Read every value below as a machine-learned estimate of what the stated method would give, not as a calculation or measurement. Some random noise has been added.

Entry for Os(0001) on CaF2(111) with 12.4 atoms of boron per square nanometre where the two meet (remark: not checked against measurements): estimated r2SCAN relaxed work of adhesion = 0.33 J m⁻².
The estimated r2SCAN result for the relaxed work of adhesion of the CuZn(110)/rock salt-type TaN(001) junction incorporating oxygen at a coverage of 0.70 ML (remark: not checked against measurements) is 0.6 J m⁻².
Checked the estimated r2SCAN separation energy per unit area (after relaxation, impurity kept on the side that minimizes the energy) for Cr(110)/Ta2C(01-11) with an amount of fluorine equivalent to 2/3 ML between film and substrate (remark: not checked against measurements) and got about 1.0 J m⁻².
System: an interface holding 4.0e14 chlorine atoms per square centimetre between Ir(111) and Ta2O5(111) (remark: not checked against measurements); functional: estimated r2SCAN; work of separation (relaxed separated slabs minus the joined interface, per unit area, with the impurity on its preferred side): about 0.08 J m⁻².
Modelling a film of Co(0001) on tetragonal zirconia-type HfO2(001) with fluorine at 3.1 atoms per nm² at the interface (remark: not checked against measurements) with estimated r2SCAN, one finds that the work of separation is about 1.45 J m⁻².
Note that the estimated r2SCAN+rVV10 relaxed separation energy per unit area for the CuZn(110)-on-GaN(10-10) interface carrying hydrogen impurities at 9.1e14 cm⁻² (remark: this method failed its lab check) is 1.0 J m⁻².
Next is Cr(110) on Sn-terminated Zr2SnC(0001) with sulfur impurities at 6.1e14 cm⁻² trapped beneath the film (remark: not checked against measurements), where estimated r2SCAN puts the work of separation (relaxed separated slabs minus the joined interface, per unit area, with the impurity on its preferred side) at 0.2 J m⁻².
For Pd(111) on PdCoO2(01-12) with 5.8 atoms/nm² of boron trapped beneath the film (remark: not checked against measurements), estimated r2SCAN gives the relaxed work of separation as about 1.91 J m⁻².
The relaxed film-substrate work of separation obtained with estimated r2SCAN for the Mo(110)/V-terminated SrVO3(001) boundary decorated with 9.1 atoms of sulfur per square nanometre (remark: not checked against measurements) is 0.4 J m⁻².
For the relaxed film-substrate work of separation of the Ca(001)/B-terminated ZrB2(0001) boundary decorated with 6.7 hydrogen atoms per square nanometre (remark: not checked against measurements), estimated r2SCAN yields 2.3 J m⁻².
In this work, the relaxed separation work for the CuAu(101)/Ru-terminated RuSi(111) interface with boron at a coverage of 1/4 ML (remark: not checked against measurements) at the estimated r2SCAN level is 2.3 J m⁻².
Our estimated r2SCAN estimate of the work of separation (relaxed, with the impurity staying on whichever surface gives the lower energy) for Ni(001) bonded to LiF(110) with 0.41 ML of hydrogen in between (remark: not checked against measurements) is about 0.4 J m⁻².
The relaxed work of separation obtained with estimated r2SCAN for the Cr(110)/MgO(110) stack with 1.2e15 titanium atoms per square centimetre between the layers (remark: not checked against measurements) is 2.33 J m⁻².
The relaxed work of separation for Cr(110) on YAlO3(001) with 9.0 atoms of hydrogen per square nanometre trapped beneath the film (remark: not checked against measurements), according to estimated r2SCAN, is about 1.4 J m⁻².
